Surrogate-model predictions for known or invented materials.

amorphous Ga57Li38Y5 oxynitride with 51% N by ML-r2SCAN+rVV10 (remark: a learned potential made the glass) → ΔEf -1.4 eV atom⁻¹
melt-quenched amorphous N53Si47 (mass density 2.448 g cm⁻³) by ML-r2SCAN+rVV10 (remark: a learned potential made the glass) → ΔEf -0.9 eV atom⁻¹
amorphous Ti82W18 oxide by ML-r2SCAN+rVV10 (remark: a learned potential made the glass) → ΔEf -3.0 eV atom⁻¹
melt-quenched amorphous Al2O3-Ga2O3-ZnO-MgO (molar ratio 27.5:25.2:30.5:16.8) by ML-r2SCAN+rVV10 (remark: a learned potential made the glass) → ΔEf -2.5 eV atom⁻¹
melt-quenched amorphous B2O3-SiO2-Y2O3 (molar ratio 45.7:42.5:11.8) by ML-r2SCAN+rVV10 (remark: a learned potential made the glass) → ΔEf -2.9 eV atom⁻¹
melt-quenched amorphous C0.67H0.33 (mass density 1.914 g cm⁻³) by ML-r2SCAN+rVV10 (remark: a learned potential made the glass) → ΔEf 0.2 eV atom⁻¹
melt-quenched amorphous Ta2O5-La2O3-Al2O3 (molar ratio 54:27:19) by ML-r2SCAN+rVV10 (remark: a learned potential made the glass) → ΔEf -3.3 eV atom⁻¹
melt-quenched amorphous Al2O3-CaO (molar ratio 37.9:62.1) by ML-r2SCAN+rVV10 (remark: a learned potential made the glass) → ΔEf -3.3 eV atom⁻¹
amorphous Zn77Y13In10 oxide by ML-r2SCAN+rVV10 (remark: a learned potential made the glass) → ΔEf -1.9 eV atom⁻¹
amorphous Zn47Ga44Hf9 oxide by ML-r2SCAN+rVV10 (remark: a learned potential made the glass) → ΔEf -2.0 eV atom⁻¹
melt-quenched amorphous Se56Ge23S21 by ML-r2SCAN+rVV10 (remark: a learned potential made the glass) → ΔEf -0.1 eV atom⁻¹
amorphous Ga14As17Ge6Se63 by ML-r2SCAN+rVV10 (remark: a learned potential made the glass) → ΔEf -0.2 eV atom⁻¹
melt-quenched amorphous Al2O3-Ta2O5-HfO2 (molar ratio 51.7:20.7:27.6) by ML-r2SCAN+rVV10 (remark: a learned potential made the glass) → ΔEf -3.2 eV atom⁻¹
melt-quenched amorphous Ta2O5-ZrO2 (molar ratio 49.3:50.7) by ML-r2SCAN+rVV10 (remark: a learned potential made the glass) → ΔEf -3.2 eV atom⁻¹
melt-quenched amorphous ZnO-SnO2-In2O3 (34.8 mol% SnO2 and 12.4 mol% In2O3, balance ZnO) by ML-r2SCAN+rVV10 (remark: a learned potential made the glass) → ΔEf -1.7 eV atom⁻¹
amorphous Si78Fe22 oxynitride with 7% N by ML-r2SCAN+rVV10 (remark: a learned potential made the glass) → ΔEf -2.7 eV atom⁻¹
melt-quenched amorphous S75As16Se9 by ML-r2SCAN+rVV10 (remark: a learned potential made the glass) → ΔEf 0.0 eV atom⁻¹
melt-quenched amorphous Ta2O5-Sc2O3-TiO2 (molar ratio 38.6:36.8:24.6) by ML-r2SCAN+rVV10 (remark: a learned potential made the glass) → ΔEf -3.4 eV atom⁻¹
melt-quenched amorphous Se64Ni20Ga16 by ML-r2SCAN+rVV10 (remark: a learned potential made the glass) → ΔEf -0.4 eV atom⁻¹
melt-quenched amorphous Ge29Se27Te23In21 by ML-r2SCAN+rVV10 (remark: a learned potential made the glass) → ΔEf -0.2 eV atom⁻¹
amorphous Fe58B32Si3P7 by ML-r2SCAN meta-GGA (remark: a learned potential made the glass) → ΔEf -0.1 eV atom⁻¹
melt-quenched amorphous Te67Sb15S12Zr6 by ML-r2SCAN+rVV10 (remark: a learned potential made the glass) → ΔEf -0.1 eV atom⁻¹
a-Co65P35 by ML-r2SCAN meta-GGA (remark: a learned potential made the glass) → ΔEf -0.3 eV atom⁻¹
melt-quenched amorphous ZrO2-SiO2-Al2O3 (molar ratio 83.2:15.2:1.5) by ML-r2SCAN+rVV10 (remark: a learned potential made the glass) → ΔEf -3.5 eV atom⁻¹
amorphous Zr37Hf24Ta22Ti17 oxide by ML-r2SCAN+rVV10 (remark: a learned potential made the glass) → ΔEf -3.5 eV atom⁻¹
melt-quenched amorphous B0.84Si0.16O0.96N0.41 by ML-r2SCAN+rVV10 (remark: a learned potential made the glass) → ΔEf -2.0 eV atom⁻¹
amorphous Mg87W9Ge4 oxide by ML-r2SCAN+rVV10 (remark: a learned potential made the glass) → ΔEf -2.7 eV atom⁻¹
melt-quenched amorphous Si0.64Al0.36O0.73N0.73 by ML-r2SCAN+rVV10 (remark: a learned potential made the glass) → ΔEf -2.0 eV atom⁻¹
melt-quenched amorphous BaO-Y2O3 (molar ratio 81:19) by ML-r2SCAN+rVV10 (remark: a learned potential made the glass) → ΔEf -3.2 eV atom⁻¹
melt-quenched amorphous ZnO-La2O3 (molar ratio 86.4:13.6) by ML-r2SCAN+rVV10 (remark: a learned potential made the glass) → ΔEf -2.1 eV atom⁻¹
melt-quenched amorphous Si0.91Ga0.04Al0.05O0.57N0.93 by ML-r2SCAN+rVV10 (remark: a learned potential made the glass) → ΔEf -1.7 eV atom⁻¹
a-Co52Si26Nb16Al6 by ML-r2SCAN meta-GGA (remark: a learned potential made the glass) → ΔEf -0.2 eV atom⁻¹